Estimates, from a fitted model

Columns: ML-estimated elastic constant C44 [GPa]; ML-estimated Debye temperature [K]; ML-estimated bulk modulus B [GPa]
LaPd0.27Ni8.73Si4 80 400 165
In₂Ag₂Ba 21.2 170 45.8
Nb₀.₅₅Mo₀.₄₅ 54 360 212
SbP 31.2 250 42.0
RuW2O8 52 350 113
cubic Al₀.₂Si₀.₆Co₆.₃₂W₀.₈₈ (No. 221) 145 440 222
Hg₀.₈Co₀.₂F₂ 13.5 200 80
Cu0.95Au0.05 74 330 146
Pt₂ZnMn 96 260 181
Ge0.8Ni1.896Co4.424Mo0.88 110 440 219
HfCr₂O₈ 36.8 350 60
Ni0.03Ag0.97 46.0 230 107
In₀.₃Sn₀.₇ 15.5 150 45.0
CsZnP3O9 (R32) 19.1 340 35.4
Tb₂Mg 29.0 190 40.9
NaHgF3 (Pm-3m) 11.1 230 55
KBaH3 12.3 270 20.6
Mo0.85Pt0.15 86 390 285
Ta₀.₄₃Fe₀.₅₇ 97 370 235
TiI₄O₁₂ 28.1 280 39.0
CaNa₂O₂ 47.9 550 72
Nb₀.₅₄Mo₀.₄₆ 54 360 214
hexagonal Ti₀.₉₂Al₀.₀₈ (No. 194) 55 420 104
RhBV 138 510 264
tetragonal Rb₁.₄₈Mg₁.₁Ti₆.₉O₁₆ (No. 87) 61 540 135
KNaSeO4 16.9 320 31.3
LiBrO₃ 18.0 320 30.4
In₂Cd₄Se₇ 15.8 170 37.5
Fe₂TiIn₀.₈Ga₀.₂ 92 390 151